Task: estimate the ML-HSE result for the Va_Sr defect in orthorhombic CuBi₃SrS₆ [Pmc2₁] (remark: further charges may be stable).
Answer: (0/-) level relative to the valence band maximum 0.08 eV

Q: What does ML-r2SCAN with HSE06 band edges give for the Ba_Bi defect in hexagonal Bi₂Si₃O₉ [P6₃/m] (remark: further charges may be stable)?
A: The (0/-) level relative to the valence band maximum is 1.03 eV.

Task: estimate the ML-r²SCAN result for the Ti_Al defect in hexagonal AlN [P6₃mc] (remark: further charges may be stable).
Answer: (0/-) level relative to the valence band maximum 5.00 eV

Q: What does ML-HSE give for the Cr_Sb defect in monoclinic ZnSb₂ [P2₁/c] (remark: further charges may be stable)?
A: The (0/-) level relative to the valence band maximum is 0.22 eV.

Task: estimate the ML-r2SCAN with HSE06 band edges result for the Y_Pr defect in InPrO₃ perovskite (remark: further charges may be stable; 4f levels left out).
Answer: (0/-) level relative to the valence band maximum 4.53 eV

Task: estimate the ML-r2SCAN+rVV10 with HSE06 band edges result for Sn on Te's site in TeO2 [C2/c] (remark: further charges may be stable).
Answer: (0/-) level relative to the valence band maximum 1.90 eV

Task: estimate the ML-r2SCAN with HSE06 band edges result for N on Sb's site in Ga3AlSb4 [I-42m] (remark: further charges may be stable).
Answer: (0/-) level relative to the valence band maximum 0.69 eV

Q: What does ML-r2SCAN with HSE06 band edges give for the N_O defect in andalusite (Al₂SiO₅) (remark: further charges may be stable)?
A: The (0/-) level relative to the valence band maximum is 2.81 eV.